Formula; Space group; System; Theory; Remark; Result
Rb2Li4Mg4BiF17; P-1; -; ML-DFT-r2SCAN; -; formation energy -3.36 eV atom⁻¹
a-As17Se71Si12; -; -; ML-r2SCAN+rVV10; a learned potential made the glass; formation energy E_f -0.14 eV atom⁻¹
amorphous ZrO2 with a crystalline NbHf metal gate, with 2 O/nm² at the interface; -; -; ML-DFT-r2SCAN; a learned potential made the glass; unrelaxed W_sep 3.87 J/m^2
crystalline Re3Ru on amorphous ZrO2; -; -; ML-DFT-r2SCAN; a learned potential made the glass; unrelaxed W_sep 2.17 J/m^2
SrMg2Pd2Br12Cl2; Pna21; -; ML-r2SCAN+rVV10; -; hole eff. mass 3.9 mₑ
Bi(0001) on Ca-ended CaTiO3(010) (orthorhombic perovskite structure); -; -; ML-r2SCAN+rVV10 with HSE06 band edges; -; Schottky barrier to the conduction band 2.04 eV
amorphous Ge23Ga8Te53Se16; -; -; ML-r2SCAN+D3; a learned potential made the glass; estimated energy gap excluding band tails 1.03 eV
amorphous HfO2 with a TiSb metal gate, with 4.5 O/nm² at the interface; -; -; ML-DFT-r2SCAN; "a learned potential made the glass; this method failed a lab check"; effective work function 3.94 eV
ThHf2; P6/mmm; -; ML-r2SCAN+rVV10; -; shear modulus 50 GPa
a-Te0.81Nb0.19O2.095; -; -; ML-r2SCAN with HSE06's shift; "a learned potential made the glass; this method failed a lab check"; estimated Eg (Tauc) 3.54 eV
Rb2Cd2Po2S; C2/m; C atom occupying a S lattice site; ML-DD-RSH-CAM; further charges may be stable; ε(0/−) − Ev 1.57 eV
In5BrCl4; I4/m; -; ML-DFT-HSE06; -; estimated band gap 1.76 eV